Surrogate-model predictions

| crystal | theory | remark | work of separation [J/m²] |
|---|---|---|---|
| ThN(111) on top of ZrB2(0001) | surrogate r2SCAN+rVV10 | - | 4.84 |
| film of TiN(001) on W-terminated W2B(001) (CuAl2 structure) | surrogate r2SCAN+rVV10 | this method has passed no lab check, and failed one on pairs that react | 3.25 |
| BaPd(111) on top of InTe(111) | surrogate r2SCAN+rVV10 | - | 1.28 |
| Ni3Ge(110) on top of Fe3Si(110) | surrogate r2SCAN+rVV10 | - | 4.59 |
| P63/mmc Be(0001) on Fm-3m TiC(100) | surrogate r2SCAN+rVV10 | - | 2.55 |
| film of Pd(111) on ZnAl2O4(001) (spinel structure) | surrogate r2SCAN+rVV10 | this method failed a lab check: a work of adhesion's change between two substrates | 1.14 |
| I4/mmm In(001) on P63/mmc Ti(10-10) | surrogate r2SCAN+rVV10 | - | 2.95 |
| SrHg(110) on top of Ga2AsP(112) [zincblende (110)] | surrogate r2SCAN+rVV10 | this method failed a lab check: work of separation | 1.5 |
| Zr3Ge(100) on top of NaYS2(10-14) | surrogate r2SCAN+rVV10 | this method failed a lab check: work of separation | 1.43 |
| Ag(100) on top of HfH2(101) | surrogate r2SCAN+rVV10 | - | 2.04 |
| hexagonal NbN(10-11) on top of MgMoN2(0001) | surrogate r2SCAN+rVV10 | this method failed a lab check: work of separation | 1.64 |
| Bi12SiO20(100) on top of SrGd2O4(001) | surrogate r2SCAN+rVV10 | - | 1.29 |